Learned estimates of DFT results for materials that may not exist (not calculations):

With ML-HSE06, we obtain for a (12-32)-oriented surface of SrMnF6 [R-3m, rhombohedral] (from the bulk band edges) an ionisation energy of 10.75 eV.

Calculations on a (110)-oriented surface of Ag2CuAsS4 [I-4, tetragonal] (from the bulk band edges) with ML-HSE06 yield an ionisation energy of 6.39 eV.